# ML estimates for materials that may not exist (not simulated directly)

We ran ML-r2SCAN+rVV10 and r2SCAN on BTe (space group P-6m2, No. 187) and found that its mean longitudinal polar phonon is 57 meV. We ran ML-r2SCAN+rVV10 on Rb3OBr (space group P6_3/mmc, No. 194) and found that its predicted band gap with spin-orbit coupling is 1.2 eV. When AgYb3GeSe7 (space group P6_3, No. 173) is calculated with ML-r2SCAN+rVV10, the vibrational free energy (1000 K) is -477 meV/atom. When Y5Zr3 (space group P63/mcm) is calculated with ML-r2SCAN, the longitudinal sound speed is 4.3 km/s. We ran ML-r2SCAN on V3AlC (space group Cmcm) and found that its hydrostatic bulk modulus is 187 GPa. When Fe3Mn3Mg8B4 (space group Pmmn, No. 59) is calculated with ML-r2SCAN, the density is 3.6 g/cm³. When Sn6Os4Y (space group I-42m, No. 121) is calculated with ML-r2SCAN, the sunlight absorbed by an opaque piece is 57 %. When Zn3Y3Ge2SbO14 (space group P-1, No. 2) is calculated with ML-r2SCAN, the elastic constant (C44) is 49 GPa. We ran ML-r2SCAN+U on RaDy2MgO5 (space group Pnma) and found that its Debye temperature is 405 K. When Al2InSc5 (space group I4/mcm, No. 140) is calculated with ML-r2SCAN, the elastic constant (C33) is 96 GPa. We ran ML-r2SCAN on Au4Rh2Cr3ZrY2 (space group P-3m1, No. 164) and found that its Debye temperature of the mean phonon frequency is 250 K. We ran ML-r2SCAN+rVV10 on Bi2Ba6Sb3Te (space group C2/m, No. 12) and found that its least unscreened plasma energy over polarisations is 1.5 eV. We ran ML-r2SCAN on Al3Ru9B8 (space group P-62m, No. 189) and found that its reflectance (450 nm) is 46 %. We ran ML-r2SCAN on Ta17SbN30 (space group Amm2, No. 38) and found that its vibrational free energy (1000 K) is -202 meV/atom. We ran ML-r2SCAN+rVV10 on SbTe (space group P42/m) and found that its predicted least direct gap is 0.7 eV. When NdTi4Cr3Sb13 (space group Im-3) is calculated with ML-r2SCAN (remark: 4f moments left out), the log moment slope with log volume is 1.4.